Estimated by a model fitted to DFT

surrogate DFT-HSE06 predicts that a S–Y defect pair (S_N–Y_Al) in wurtzite AlN (remark: shallow levels aren't counted) has a (+/0) level relative to the valence band maximum of 5.04 eV.
ML-estimated DFT-HSE06 predicts that Li on Hf's site next to Y on Hf's site in HfZrO4 (Pc) (an ordered alloy) (remark: shallow levels aren't counted) has a (+/0) level relative to the valence band maximum of 0.63 eV.
surrogate DFT-HSE06 gives Se migration by the interstitial mechanism in C (Fd-3m) (diamond-cubic, charge 0) a migration barrier of 5.22 eV.
ML-estimated DFT-HSE06 predicts that a Ge–Na defect pair (Ge_O–Na_i) in α-quartz GeO2 has a complex binding energy for EF at the CBM (energy cost of separating the pair) of 1.4 eV.
ML-estimated DFT-HSE06 gives a Cl–Lu defect pair (Cl_N–Lu_B) in h-BN (P63/mmc) a complex binding energy for neutral pair from neutral constituents (energy cost of separating the pair) of 1.78 eV.
ML-DFT-HSE06 predicts that a Mg–N defect pair (Mg_Si–N_i) in low quartz (SiO2) has a complex binding energy for neutral pair from neutral constituents (energy cost of separating the pair) of 3.91 eV.
estimated DFT-HSE06 gives a C–Mn defect pair (C_Ga–Mn_i) in zinc-blende GaAs (remark: shallow levels aren't counted) a (+/0) level relative to the valence band maximum of 0.74 eV.
estimated DFT-HSE06 predicts that a Hf–Hf defect pair (Hf_Ga–Hf_Ga) in beta-Ga2O3 (C2/m) has a complex binding energy for (Hf_Ga–Hf_Ga)^•• formed from Hf_Ga^• + Hf_Ga^• (energy cost of separating the pair) of -0.32 eV.
ML-predicted DFT-HSE06 gives a Sc–Mn defect pair (Sc_Hf–Mn_i) in monoclinic HfO2 a complex binding energy for neutral pair from neutral constituents (energy cost of separating the pair) of 3.43 eV.
estimated DFT-r2SCAN predicts that Si migration by the interstitial mechanism in MoS2 (P63/mmc) (bulk 2H, charge -2) has a migration barrier of 1.1 eV.
ML-DFT-HSE06 gives a Cr–H defect pair (Cr_i–H_i) in β-Si3N4 a complex binding energy for EF at the CBM (energy cost of separating the pair) of -0.04 eV.
ML-DFT-HSE06 gives a Ba–La defect pair (Ba_Zr–La_Zr) in baddeleyite (ZrO2) a complex binding energy for (Ba_Zr–La_Zr)′ formed from Ba_Zr^× + La_Zr′ (energy cost of separating the pair) of 0.48 eV.